Estimates, from a fitted model

For each compound: ML-estimated Debye temperature [K]; ML-estimated volume per atom V₀ [Å³ per atom]; ML-estimated volume modulus [GPa]
Dy(MoSi)6 = 545 15.0 202
La2B2.316Al0.25 = 355 19.0 79
AuLaS2 = 212 23 60
Pt2SiY2 = 252 19.9 126
B2LaPt3 = 311 14.7 189
Ba0.85Ca0.15SiO3 = 410 15.4 78
Mn5P8 = 586 13.4 119
CoGe2La = 331 19.3 100